## cubic ZrRh3(100)/monoclinic BiO2(11-1) stack
ML-r2SCAN+rVV10 with HSE06 band edges results
remark: this method failed a lab check
Φ_Bn: 0.11 eV

## hexagonal AuSn(10-10)/trigonal SiO2(10-10) stack
ML-r2SCAN+rVV10 with HSE06 band edges results
remark: this method failed a lab check
Φ_Bn: 3.83 eV

## cubic PtAl(111)/tetragonal ZnGeP2(100) stack
ML-r2SCAN+rVV10 with HSE06 band edges results
remark: this method failed a lab check
Φ_Bn: 1.26 eV

## Fm-3m NbN(100) on Pm-3m KNiF3(100)
ML-r2SCAN+rVV10 with HSE06 band edges results
remark: this method failed a lab check
Φ_Bn: 1.85 eV

## body-centered cubic W(110)/hexagonal ZnS(0001)A [4H polytype] stack
ML-r2SCAN+rVV10 with HSE06 band edges results
remark: this method failed a lab check
Φ_Bn: 1.59 eV

## P-3m1 Co2AlSi2(0001) on Fm-3m PbSe(111)
ML-r2SCAN+rVV10 with HSE06 band edges results
remark: this method failed a lab check
Φ_Bn: 0.21 eV

## Fm-3m Al(111) on Pnma MgB4(100)
ML-r2SCAN+rVV10 with HSE06 band edges results
remark: this method failed a lab check
Φ_Bn: 1.01 eV

## P-421c Pd4Se(100) on P42/mbc PdSe(001)
ML-r2SCAN+rVV10 with HSE06 band edges results
remark: this method failed a lab check
Φ_Bn: 0.20 eV

## Cmcm YGe(001) on P63/mmc InSe(0001), fit 2
ML-r2SCAN+rVV10 with HSE06 band edges results
remark: this method failed a lab check
Φ_Bn: -0.04 eV

## tetragonal BaNb4O6(001)/monoclinic Ga2O3(100) stack
ML-r2SCAN+rVV10 with HSE06 band edges results
remark: this method failed a lab check
Φ_Bn: 0.14 eV

## rutile-type IrO2(110)/cubic ZnGa2O4(100) stack
ML-r2SCAN+rVV10 with HSE06 band edges results
remark: this method failed a lab check
Φ_Bn: 1.57 eV

## hexagonal Cd(0001)/hexagonal SrAgP(0001) stack
ML-r2SCAN+rVV10 with HSE06 band edges results
remark: this method failed a lab check
Φ_Bn: 0.99 eV

## tetragonal NbP(001)/orthorhombic YAlO3(100) stack
ML-r2SCAN+rVV10 with HSE06 band edges results
remark: this method failed a lab check
Φ_Bn: 2.76 eV

## cubic LuPd(100)/rhombohedral InF3(01-12) stack
ML-r2SCAN+rVV10 with HSE06 band edges results
remark: this method failed a lab check
Φ_Bn: -0.13 eV

## rhombohedral Bi(01-12)/monoclinic B4C(010) stack
ML-r2SCAN+rVV10 with HSE06 band edges results
remark: this method failed a lab check
Φ_Bn: 2.20 eV

## cubic ZrN(100)/NaCl-type TbN(100) stack
ML-r2SCAN+rVV10 with HSE06 band edges results
remark: this method failed a lab check; 4f levels left out
Φ_Bn: -0.38 eV

## Pm-3m PrCd(100) on Cc Cu2GeSe3(010)
ML-r2SCAN+rVV10 with HSE06 band edges results
remark: this method failed a lab check; 4f levels left out
Φ_Bn: -0.12 eV

## P-6m2 MoC(10-10) on P-3m1 La2O3(01-11), fit 3
ML-r2SCAN+rVV10 with HSE06 band edges results
remark: this method failed a lab check
Φ_Bn: 2.76 eV

## tetragonal TaAs(101)/triclinic In4Sn3O12(001) stack
ML-r2SCAN+rVV10 with HSE06 band edges results
remark: this method failed a lab check
Φ_Bn: -0.53 eV

## rhombohedral As(0001)/cubic Ca3SnO(110) stack
ML-r2SCAN+rVV10 with HSE06 band edges results
remark: this method failed a lab check
Φ_Bn: 0.67 eV

## orthorhombic CuTe(001)/monoclinic Y2SiO5(10-1) stack
ML-r2SCAN+rVV10 with HSE06 band edges results
remark: this method failed a lab check
Φ_Bn: 3.58 eV

## orthorhombic Ru4Si3(010)/ε-GaSe(0001) stack
ML-r2SCAN+rVV10 with HSE06 band edges results
remark: this method failed a lab check
Φ_Bn: 0.50 eV

## Fe2P-type Pd2Si(10-10)/matlockite-type PbBrF(001) stack
ML-r2SCAN+rVV10 with HSE06 band edges results
remark: this method failed a lab check
Φ_Bn: 0.38 eV

## hexagonal C(0001)/trigonal MgO2H2(0001) stack
ML-r2SCAN+rVV10 with HSE06 band edges results
remark: this method failed a lab check
Φ_Bn: 5.18 eV

## rutile-type IrO2(100)/NaCl-type NaI(100) stack
ML-r2SCAN+rVV10 with HSE06 band edges results
remark: this method failed a lab check
Φ_Bn: 2.52 eV

## cubic Fe(110)/trigonal TiS2(0001) stack
ML-r2SCAN+rVV10 with HSE06 band edges results
remark: this method failed a lab check
Φ_Bn: 0.25 eV

## cubic AuZn(110)/monoclinic HfO2(11-1) stack
ML-r2SCAN+rVV10 with HSE06 band edges results
remark: this method failed a lab check
Φ_Bn: 1.96 eV

## tetragonal Sn(110)/B1 LuN(100) stack
ML-r2SCAN+rVV10 with HSE06 band edges results
remark: this method failed a lab check
Φ_Bn: 0.00 eV

## tetragonal Nb5Si3(100)/rhombohedral NaTlO2(10-14) stack
ML-r2SCAN+rVV10 with HSE06 band edges results
remark: this method failed a lab check
Φ_Bn: -0.60 eV

## P63mc Ru7B3(10-10) on Fm-3m RbF(100)
ML-r2SCAN+rVV10 with HSE06 band edges results
remark: this method failed a lab check
Φ_Bn: 2.45 eV

## rhombohedral perovskite LaCuO3(10-14)/orthorhombic GeSe(100) stack
ML-r2SCAN+rVV10 with HSE06 band edges results
remark: this method failed a lab check
Φ_Bn: 1.02 eV

## rhombohedral Y2C(10-14)/hexagonal AlN(11-20) stack
ML-r2SCAN+rVV10 with HSE06 band edges results
remark: this method failed a lab check
Φ_Bn: 2.48 eV